KCdBr3 / ML-estimated band gap / 4.0 eV

MgMoS₄ / ML-estimated band gap / 2.3 eV